Machine-learning estimates, not calculations

bcc Li(100) on a tetragonal BaS₃(001) substrate | ML-r2SCAN+rVV10 (remark: this method failed a lab check: work of separation) | work of separation 3.12 J/m2
NaCl-type HoN(100) on a tetragonal Bi₂OS₂(001) substrate | ML-r2SCAN+rVV10 | work of separation 0.65 J/m2
hexagonal Hf₅Al₃N(10-11) on a rhombohedral RbYS₂(10-14) substrate | ML-r2SCAN+rVV10 (remark: this method failed a lab check: work of separation) | work of separation 1.23 J/m2
Pbcn FeAl3Si2(001) on Fdd2 Sr3P4(100) | ML-r2SCAN+rVV10 (remark: this method failed a lab check: work of separation) | work of separation 1.83 J/m2
monoclinic Pd₇Se₂(100) on a monoclinic V₂O₅(001) substrate | ML-r2SCAN+rVV10 (remark: this method failed a lab check: work of separation) | work of separation 0.67 J/m2
cubic Si(110) on a tetragonal Ga₂AsP(112) [zincblende (110)] substrate | ML-r2SCAN+rVV10 | work of separation 2.63 J/m2
ruthenium diboride-structured RuB₂(210)/Pb(001) interface | ML-r2SCAN+rVV10 (remark: this method has passed no lab check, and failed one on pairs that react) | work of separation 1.51 J/m2
WC-type ZrTe(11-20) on a hexagonal Hf(10-11) substrate | ML-r2SCAN+rVV10 | work of separation 2.53 J/m2
Cmcm YSi(001) on P63/mmc Nb2GaC(0001) | ML-r2SCAN+rVV10 | work of separation 3.19 J/m2
Pnma SrRuO3(010) on P21/c XeF4(10-2) | ML-r2SCAN+rVV10 (remark: this method failed a lab check: work of separation) | work of separation 1.87 J/m2
monoclinic HfTe₃(001) on a rhombohedral Ti₅Al₂C₃(0001) substrate | ML-r2SCAN+rVV10 | work of separation 2.69 J/m2
AuCu3-type TmIn₃(111) on a rhombohedral RbLaO₂(0001) substrate | ML-r2SCAN+rVV10 (remark: this method failed a lab check: work of separation) | work of separation 0.33 J/m2